{"compound": "Sb3Ba on amorphous SiO2", "method": "ML-DFT (r2SCAN)", "remark": "a learned potential made the glass", "unrelaxed work of separation [J m-2]": 0.8}
{"compound": "junction between GaN and In0.0625Al0.5625Ga0.375N, coherently strained to (0001)-oriented GaN", "method": "ML-HSE06 with spin–orbit coupling", "remark": "this method failed a lab check", "CBO (second layer − the first layer) [eV]": 0.4}
{"compound": "Pd3Si2", "space_group": "P4/mbm", "method": "ML-r2SCAN+rVV10", "modulus of rigidity [GPa]": 56}
{"compound": "Sr2As2Se7", "space_group": "P-1", "method": "ML-DFT (r2SCAN)", "r2SCAN high-frequency relative permittivity": 6.7}
{"compound": "YPt4GaAl2", "space_group": "R-3m", "method": "ML-DFT (r2SCAN)", "predicted band gap [eV]": 0.0}
{"compound": "Ag3Na6Sb2Te3AsSe9", "space_group": "R3m", "method": "ML-r2SCAN and r2SCAN+rVV10", "static dielectric constant": 19}
{"compound": "WGaN2", "space_group": "P6_3/mmc", "method": "ML-DFT (r2SCAN)", "compression modulus [GPa]": 279}
{"compound": "amorphous As62Y38 oxynitride with 35% N", "method": "ML-hybrid DFT (HSE06)", "remark": "a learned potential made the glass", "predicted bandgap with tail states [eV]": 3.6}
{"compound": "ZrGeTe", "space_group": "P4/nmm", "system": "Ge and Zr on each other's sites, charge: 0", "method": "ML-DFT (r2SCAN)", "energy cost of swapping two nearby atoms [eV]": 3.7}
{"compound": "Mn6RaCd8O20", "space_group": "P1", "method": "ML-hybrid DFT (HSE06)", "predicted band gap [eV]": 2.2}
{"compound": "monolayer BiOI on Cd(0001)", "method": "ML-r2SCAN+rVV10", "unrelaxed work of separation W_sep [J m-2]": 0.3}
{"compound": "TlGe3SbTe5S12", "space_group": "C2/m", "method": "ML-r2SCAN+rVV10", "remark": "without LO-TO splitting", "highest phonon wavenumber at q = 0 (without LO–TO splitting) [cm⁻¹]": 411}